| compound | space group | functional | B0 [GPa] |
|---|---|---|---|
| HoYRu2B4 | Amm2 | ML-r2SCAN | 182 |